Estimates from a network trained on simulations for materials that may not exist (not first-principles results):

We ran ML-r2SCAN with HSE06's shift on amorphous As74Zn15W11 oxide (remark: a learned potential made the glass; this method failed a lab check) and found that its predicted Tauc gap is 4.26 eV. When LiF(100) (Fm-3m) on SrCuAs(10-10) (P63/mmc), lattice match 2 is calculated with ML-r2SCAN+rVV10 with HSE06 band edges, the valence-band edge of the film above that of the substrate is -6.63 eV.